Predictions of a model fitted to DFT for real and hypothetical materials (not first-principles results)

Calculations on orthorhombic Sr$_{5}$NiPd$_{2}$In$_{2}$ (space group Cmc2$_{1}$) with ML-DFT (r2SCAN) yield a modulus of rigidity of 14.7 GPa.
With ML-DFT (r2SCAN), we obtain for orthorhombic Na$_{3}$Zn$_{12}$Ag$_{6}$Pd$_{4}$ (space group Pmn2$_{1}$) an unscreened plasma frequency of 5.24 eV.
Calculations on HfO$_{2}$–SiO$_{2}$–PbO glass (47 mol% HfO$_{2}$, 43 mol% SiO$_{2}$, 10 mol% PbO) with ML-r2SCAN+rVV10 (remark: a learned potential made the glass) yield a density of 6.13 g/cm³.
Calculations on In0.0625Ga0.9375As/In0.1875Ga0.8125Sb on GaAs(110) with ML-HSE06+SOC (remark: this method failed a lab check) yield a barrier height for holes going from In$_{0.0625}$Ga$_{0.9375}$As to In$_{0.1875}$Ga$_{0.8125}$Sb of -1.22 eV.
Calculations on monoclinic Tl$_{3}$Cr(PO$_{4}$)$_{2}$ (space group C2/m) with ML-hybrid DFT (HSE06) yield an optical permittivity ε$_{opt}$ of 3.92.
Calculations on triclinic Mg$_{9}$Mn$_{10}$O$_{24}$ (space group P$\bar{1}$) with ML-r2SCAN+U yield a m$_{h}$ of 7.4 mₑ.
With ML-DFT (r2SCAN), we obtain for non-crystalline Zn$_{67}$W$_{13}$B$_{20}$ (at.%) (remark: a learned potential made the glass; the modulus is about 15% above a fully relaxed glass's) a Young's modulus (Y) of 104 GPa.
Calculations on triclinic (H$_{3}$O)$_{4}$AgTiF$_{12}$ (space group P$\bar{1}$) with ML-hybrid DFT (HSE06) yield a predicted band gap E$_{g}$ of 2.88 eV.
Calculations on Nb3Fe2C (space group P4132) with ML-DFT-PBEsol yield a B$_{0}$ of 232 GPa.
Calculations on Cr3Fe4Cu2O12 (space group Pna21) with ML-hybrid DFT (HSE06) yield an optical permittivity ε$_{opt}$ of 6.04.
Calculations on MgO–SiO$_{2}$–CaO glass (80 mol% MgO, 13 mol% SiO$_{2}$, 7 mol% CaO) with ML-DFT (r2SCAN) (remark: a learned potential made the glass) yield a low-frequency dielectric constant of 9.7.
Calculations on ScNi$_{2}$ in contact with AlN(000$\bar{1}$) with ML-DFT (r2SCAN) yield an interface energy E$_{int}$ of 1.66 J/m2.
Calculations on amorphous SiO2/HfO2 with an oxide layer of 50% Eu and 50% Hf with ML-DFT (r2SCAN) (remark: a learned potential made the glass; this method failed a lab check; the HfO2 is largely crystalline) yield a threshold-voltage change (ΔV$_{TH}$) of -0.294 V.
With an ML model of a learned potential, we obtain for amorphous Mg79Y21 oxide a density of 3.58 g/cm³.
Calculations on SiO$_{2}$/HfO$_{2}$ (amorphous, oxide dipole layer with Lu/V = 75/25) with ML-DFT (r2SCAN) (remark: a learned potential made the glass; this method failed a lab check; the HfO2 is largely crystalline) yield a threshold-voltage change (ΔV$_{TH}$) of -0.171 V.
With ML-hybrid DFT (HSE06), we obtain for YTiTaO6 (space group P21/c) an optical permittivity ε$_{opt}$ of 4.46.
With ML-r2SCAN with HSE06 band edges, we obtain for RuO2 on diamond(110) (remark: this method failed a lab check) a barrier height Φ$_{Bn}$ of 3.78 eV.
Calculations on Pd3Al on amorphous SiO2 with ML-DFT (r2SCAN) (remark: a learned potential made the glass) yield an ideal work of separation with unrelaxed surfaces of 0.37 J/m2.
With ML-DFT (r2SCAN), we obtain for the (111) facet of tetragonal PrPt$_{3}$Al (space group P4mm) a surface energy of 1.44 J/m2.
With ML-DFT (r2SCAN), we obtain for monoclinic Ba$_{2}$Pt$_{6}$GaSb (space group C2/m) an unscreened plasma frequency of 2.72 eV.
Calculations on K2PoBr6 (space group I4/m) with ML-r2SCAN+rVV10 yield a CBM effective mass of 0.70 mₑ.
With ML-r2SCAN+rVV10, we obtain for monoclinic Li$_{2}$MnBr$_{6}$ (space group C2/m) a CBM effective mass of 1.65 mₑ.
With ML-r2SCAN+rVV10, we obtain for a film of Co(0001) on CaMoO$_{4}$(112) (remark: this method failed a lab check) a work of separation W$_{sep}$ of 0.91 J/m2.
Calculations on the (001) facet of monoclinic Ni$_{2}$Si(P$_{2}$O$_{7}$)$_{2}$ (space group C2/c) (from the bulk band edges) with ML-r2SCAN+U yield an ionization potential (IP) of 9.58 eV.